tetragonal BaHPt3 in I4mm, tetragonal | ML-r²SCAN | plasma frequency: 4.18 eV
rhombohedral Hf8Sn8C12F9(0001) surface in R3, rhombohedral | an ML model of the study of adsorption in HSE06 (starting from r²SCAN's structures) | adsorption energy of CO by HSE06: -0.04 eV
amorphous Ni48Ge46Ta6 oxide | ML-r²SCAN+rVV10 (remark: a learned potential made the glass) | formation energy: -1.81 eV/atom
Ba3O2Cl in C2/m, (100) surface | ML-r²SCAN | surface energy: 0.25 J/m²